Surrogate-model predictions

Pnma Ru2Si(100) on R-3c PrAlO3(11-20)
functional: estimated r2SCAN+rVV10
remark: this method failed a lab check: work of separation
work of interfacial separation: 1.9 J/m2

LuPd(100) on a CuAl(112̄) substrate
functional: estimated r2SCAN+rVV10
work of interfacial separation: 3.02 J/m2

Pt₂Ge(101̄0) on a monoclinic ZrO₂(111̄) substrate
functional: estimated r2SCAN+rVV10
remark: this method failed a lab check: work of separation
work of interfacial separation: 1.11 J/m2

MnAl(001) on a CaTe(100) substrate
functional: estimated r2SCAN+rVV10
remark: this method failed a lab check: work of separation
work of interfacial separation: 1.09 J/m2

P42/mnm MoO2(101) on Fm-3m Ar(110)
functional: estimated r2SCAN+rVV10
remark: this method failed a lab check: work of separation
work of interfacial separation: 0.32 J/m2

P63/mmc Ru(0001) on P63mc KSnAs(10-10)
functional: estimated r2SCAN+rVV10
remark: this method failed a lab check: work of separation
work of interfacial separation: 1.98 J/m2

FeP₂(101) on a SrMg₂Sb₂(0001) substrate
functional: estimated r2SCAN+rVV10
work of interfacial separation: 1.24 J/m2

ThOSe(001) on a Ba₃V₂O₈(0001) substrate
functional: estimated r2SCAN+rVV10
work of interfacial separation: 0.26 J/m2